At the ML-r²SCAN level, BeB12H12 [#140] shows an effective mass of electrons of 1.53 m₀. At the ML-TASK level, CaAs2O6 [#26] shows a predicted band-gap energy of 3.48 eV. At the ML-r2SCAN+rVV10 with HSE06 band edges level, the Te self-interstitial in CaTe [#225] (in the growth limit that most favours this defect) (remark: further charges may be stable) shows a formation energy with the Fermi level at midgap of 2.44 eV. At the ML-r2SCAN+rVV10 level, Rb4H2SeSI2 [#2] shows a ΔHf of -1.18 eV per atom. At the ML-HSE06 level, Sr3AlAs3 [#64] shows a high-frequency relative permittivity of 7.54. According to ML-r2SCAN+rVV10, the Ba2ZnBi2(110)/tetragonal germanium dioxide (110) interface (remark: this method failed a lab check) has a work of separation of 1.08 J/m². At the ML-r²SCAN level, amorphous As36Al13Se51 (remark: a learned potential made the glass) shows a zero-frequency dielectric constant of 11.5. At the ML model of the study of adsorption in HSE06+D4 (starting from r2SCAN's structures) level, the (001) surface plane of LiSrAgSiO4 [#19] shows an energy of adsorption of CO from the D4-corrected HSE06 hybrid functional of -0.83 eV. According to ML-HSE06, the (010) surface plane of LaAl2As3 [#36] (from the bulk band edges) has an IP of 4.94 eV. According to ML-r²SCAN, the (011) surface plane of Re5Co2P12 [#58] has a surface energy of 1.69 J/m². At the ML-r2SCAN+rVV10 level, the molybdenum monocarbide (10-11)/cubic zirconia(111) interface (remark: this method failed a lab check) shows a work of separation of 1.86 J/m². At the ML-r2SCAN with HSE06's shift level, amorphous Y46Al23Hf17Ta14 oxide (remark: a learned potential made the glass; this method failed a lab check) shows a predicted Tauc gap of 5.22 eV. According to ML-r2SCAN with hybrid band edges, amorphous Dy0.8Si0.2O1.6 on 4H-SiC (remark: a learned potential made the glass; this method failed a lab check; 4f levels left out) has a CBO (Dy0.8Si0.2O1.6 relative to 4H-SiC) of 0.64 eV. According to ML-HSE06, the (10-110) surface of CaSc2CdB2O8 [R-3c] (from the bulk band edges) has an IP of 7.38 eV. At the ML-r2SCAN with HSE06's shift level, amorphous Se55Sb14P10Ba21 (remark: a learned potential made the glass; this method failed a lab check) shows a predicted Tauc gap of 1.91 eV. At the ML-HSE06 level, Ba3Cr12NiH24Cl8O24 [#166] shows a high-frequency relative permittivity of 3.26.